Estimates from a network trained on simulations for known or invented materials (not first-principles results).

* ZrCoCuAl (110) surface (space group F-43m): an ML model of the study of adsorption in HSE06+D4 (starting from r²SCAN's structures) adsorption energy of O by HSE06+D4 -2.49 eV
* RhPtAl2 (111) surface (space group P4/mmm): ML-r2SCAN meta-GGA adsorption energy of H by r2SCAN -0.37 eV
* SmPt3In (001) surface (space group P4mm): ML-RPBE adsorption energy of CO by RPBE -1.09 eV
* Ba2PdIn7 (110) surface (space group P-4m2): ML-RPBE adsorption energy of OH by RPBE -0.69 eV